Approximate values from a learned model for materials that may not exist

ML-r2SCAN+rVV10 predicts that monolayer MoSe2 on Cu(111) has an unrelaxed W_sep of 0.91 J m⁻².

ML-r2SCAN+rVV10 gives a-Nb-Ba-O (cation ratio Nb:Ba = 54:46) (remark: a learned potential made the glass) a mass density of 4.90 g/cm3.

ML-r²SCAN predicts that amorphous Cu47Mo53 (remark: a learned potential made the glass) has a formation energy relative to the pure elements of 0.32 eV/atom.

ML-r²SCAN gives Ir3 Si2 V1 (No. 123) a predicted band gap of 0.00 eV.

ML-r2SCAN+rVV10 gives the (100) surface of BaSrZnAs2 (Cmc21) (from the bulk band edges) an ionization energy of 3.59 eV.

ML-r²SCAN predicts that Au1 C1 Mn2 (No. 194) has a modulus of rigidity of 75 GPa.

ML-HSE gives As-site F in cadmium diarsenide (No. 15) (remark: further charges may be stable) a charge-state transition level (0/−) referenced to the VBM of 0.64 eV.

ML-r2SCAN and r2SCAN+rVV10 predicts that At12 La1 Li6 Lu1 (No. 147) has a high-frequency dielectric constant of 4.48.

ML-r²SCAN predicts that magnesium metagermanate (001) (No. 111) (from the bulk band edges) has an ionization energy of 6.78 eV.

ML-r2SCAN with HSE06 band edges gives Nb3Au2 on β-Ga2O3(-201) (remark: this method failed a lab check) an electron injection barrier of -0.09 eV.

ML-r2SCAN+rVV10 predicts that the ZrSi(210) (FeB type)–Ta(110) interface (remark: this method failed a lab check) has an interfacial cleavage energy of 3.80 J m⁻².

ML-r2SCAN on a learned potential's paths predicts that Si migration by the vacancy mechanism in HfScGaSi2Ge (I4/mmm) (path: the easiest) has a migration energy barrier of 0.69 eV.